Si0.21875Ge0.6875Sn0.09375/AlAs on Ge(110) was studied in ML-HSE06 with spin–orbit coupling (remark: this method failed a lab check), where its valence band offset of Si0.21875Ge0.6875Sn0.09375 with respect to AlAs equals 1.3 eV.
an InAs/InxGa1−xSb (x = 0.0625) heterostructure (substrate: InP(001)) was studied in ML-HSE06 with spin–orbit coupling (remark: this method failed a lab check), where its valence band offset of InAs with respect to In0.0625Ga0.9375Sb equals -0.7 eV.
Within ML-HSE06 with spin–orbit coupling, a Si1−xGex (x = 0.4375)/Al0.9375Ga0.0625As0.5P0.375Sb0.125 heterostructure (substrate: Ge(110)) (remark: this method failed a lab check) is found to have a valence band offset of Si0.5625Ge0.4375 with respect to Al0.9375Ga0.0625As0.5P0.375Sb0.125 of 0.6 eV.
an AlxGa1−xSb (x = 0.375)/InAs0.125P0.75Sb0.125 heterostructure (substrate: InP0.875Sb0.125(110)) was studied in ML-HSE06 with spin–orbit coupling (remark: this method failed a lab check), where its valence band offset of Al0.375Ga0.625Sb with respect to InAs0.125P0.75Sb0.125 equals 0.7 eV.
an AlxGa1−xP (x = 0.125)/AlxGa1−xP (x = 0.3125) heterostructure (substrate: GaAs(001)) was studied in ML-HSE06 with spin–orbit coupling (remark: this method failed a lab check), where its valence band offset of Al0.125Ga0.875P with respect to Al0.3125Ga0.6875P equals 0.1 eV.
a Zn0.75Cd0.1875Mg0.0625S0.125Se0.875/MgSe1−xTex (x = 0.0625) heterostructure (substrate: Hg0.375Mg0.625S(001)) was studied in ML-HSE06 with spin–orbit coupling (remark: this method failed a lab check), where its valence band offset of Zn0.75Cd0.1875Mg0.0625S0.125Se0.875 with respect to MgSe0.9375Te0.0625 equals 0.4 eV.
Al0.8125Ga0.1875As/Al0.375Ga0.625As on GaAs(001) was studied in ML-HSE06 with spin–orbit coupling (remark: this method failed a lab check), where its valence band offset of Al0.8125Ga0.1875As with respect to Al0.375Ga0.625As equals -0.3 eV.
an InxGa1−xAs (x = 0.5)/GaAs heterostructure (substrate: Ge(110)) was studied in ML-HSE06 with spin–orbit coupling (remark: this method failed a lab check), where its valence band offset of In0.5Ga0.5As with respect to GaAs equals 0.2 eV.
Within ML-HSE06 with spin–orbit coupling, In0.4375Ga0.5625Sb/AlAs on InP(001) (remark: this method failed a lab check) is found to have a valence band offset of In0.4375Ga0.5625Sb with respect to AlAs of 1.4 eV.
Within ML-HSE06 with spin–orbit coupling, an InAs1−xPx (x = 0.875)/Hg0.125Zn0.6875Cd0.0625Mg0.125S0.9375Se0.0625 heterostructure (substrate: In0.375Al0.625As(001)) (remark: this method failed a lab check) is found to have a valence band offset of InAs0.125P0.875 with respect to Hg0.125Zn0.6875Cd0.0625Mg0.125S0.9375Se0.0625 of 0.8 eV.
In0.5625Al0.25Ga0.1875As/GaSb on InP(001) was studied in ML-HSE06 with spin–orbit coupling (remark: this method failed a lab check), where its valence band offset of In0.5625Al0.25Ga0.1875As with respect to GaSb equals -1.0 eV.
GaAs0.5625Sb0.4375/Al0.9375Ga0.0625Sb on GaAs(110) was studied in ML-HSE06 with spin–orbit coupling (remark: this method failed a lab check), where its valence band offset of GaAs0.5625Sb0.4375 with respect to Al0.9375Ga0.0625Sb equals -0.2 eV.
In0.5Ga0.5As/In0.6875Al0.3125As0.875Sb0.125 on InAs(001) was studied in ML-HSE06 with spin–orbit coupling (remark: this method failed a lab check), where its valence band offset of In0.5Ga0.5As with respect to In0.6875Al0.3125As0.875Sb0.125 equals 0.1 eV.
an In0.375Ga0.625As0.375P0.625/Al0.3125Ga0.6875As0.9375Sb0.0625 heterostructure (substrate: GaAs(110)) was studied in ML-HSE06 with spin–orbit coupling (remark: this method failed a lab check), where its valence band offset of In0.375Ga0.625As0.375P0.625 with respect to Al0.3125Ga0.6875As0.9375Sb0.0625 equals -0.2 eV.
In0.5Ga0.5Sb/Al0.125Ga0.875Sb on GaSb(110) was studied in ML-HSE06 with spin–orbit coupling (remark: this method failed a lab check), where its valence band offset of In0.5Ga0.5Sb with respect to Al0.125Ga0.875Sb equals 0.3 eV.
an InxGa1−xP (x = 0.5625)/In0.125Al0.3125Ga0.5625As heterostructure (substrate: Ge(110)) was studied in ML-HSE06 with spin–orbit coupling (remark: this method failed a lab check), where its valence band offset of In0.5625Ga0.4375P with respect to In0.125Al0.3125Ga0.5625As equals -0.3 eV.
Within ML-HSE06 with spin–orbit coupling, an AlSb/AlAs1−xSbx (x = 0.8125) heterostructure (substrate: GaAs0.0625Sb0.9375(001)) (remark: this method failed a lab check) is found to have a valence band offset of AlSb with respect to AlAs0.1875Sb0.8125 of 0.1 eV.
an AlP/In0.25Al0.75As0.1875P0.8125 heterostructure (substrate: In0.125Al0.875As(110)) was studied in ML-HSE06 with spin–orbit coupling (remark: this method failed a lab check), where its valence band offset of AlP with respect to In0.25Al0.75As0.1875P0.8125 equals -0.2 eV.
an In0.25Al0.0625Ga0.6875As/In0.8125Ga0.1875As0.0625P0.9375 heterostructure (substrate: GaSb(001)) was studied in ML-HSE06 with spin–orbit coupling (remark: this method failed a lab check), where its valence band offset of In0.25Al0.0625Ga0.6875As with respect to In0.8125Ga0.1875As0.0625P0.9375 equals 0.4 eV.
Within ML-HSE06 with spin–orbit coupling, In0.5Ga0.5P/Al0.6875Ga0.3125As on InP(001) (remark: this method failed a lab check) is found to have a valence band offset of In0.5Ga0.5P with respect to Al0.6875Ga0.3125As of -0.1 eV.
Within ML-HSE06 with spin–orbit coupling, an In0.9375Al0.0625As0.1875P0.8125/InxGa1−xAs (x = 0.875) heterostructure (substrate: InP(001)) (remark: this method failed a lab check) is found to have a valence band offset of In0.9375Al0.0625As0.1875P0.8125 with respect to In0.875Ga0.125As of -0.5 eV.
Within ML-HSE06 with spin–orbit coupling, an InxAl1−xAs (x = 0.75)/InxGa1−xAs (x = 0.375) heterostructure (substrate: InAs0.125P0.875(001)) (remark: this method failed a lab check) is found to have a valence band offset of In0.75Al0.25As with respect to In0.375Ga0.625As of -0.2 eV.
Within ML-HSE06 with spin–orbit coupling, In0.75Al0.25As0.375Sb0.625/In0.8125Al0.1875As on InP(001) (remark: this method failed a lab check) is found to have a valence band offset of In0.75Al0.25As0.375Sb0.625 with respect to In0.8125Al0.1875As of 0.7 eV.
an In0.4375Ga0.5625As0.0625P0.9375/Al0.3125Ga0.6875As0.625P0.375 heterostructure (substrate: GaAs(110)) was studied in ML-HSE06 with spin–orbit coupling (remark: this method failed a lab check), where its valence band offset of In0.4375Ga0.5625As0.0625P0.9375 with respect to Al0.3125Ga0.6875As0.625P0.375 equals -0.1 eV.